Learned estimates of DFT results (not simulated directly).

We ran ML-hybrid DFT (HSE06) on cubic Ge₂SiTe₉Th₁₂ (P4̄3m, No. 215) and found that its predicted band gap with spin-orbit coupling is 0.00 eV. When Fm-3m PrH2(111) on P63/mmc NiSb(0001) is calculated with ML-r2SCAN+rVV10, the shortest distance across is 1.63 Å.